## tantalum lead carbide Ta₄PbC₃ (space group #194), Va_C⁰, at the C-rich extreme
ML-r2SCAN meta-GGA results
defect formation energy: 0.94 eV

## barium calcium sulfide BaCa₃S₄ (space group #194), Va_S⁰, at the S-rich extreme
ML-r2SCAN+rVV10 results
defect formation energy: 5.17 eV

## potassium yttrium indium chloride K₂YInCl₆ (space group #146), Va_Cl⁰, at the Cl-rich extreme
ML-r2SCAN+rVV10 results
defect formation energy: 4.27 eV

## thallium yttrium scandium selenide Tl₃YSc₂Se₆ (space group #12), Va_Sc⁰, at the Sc-rich extreme
ML-r2SCAN+rVV10 results
defect formation energy: 5.92 eV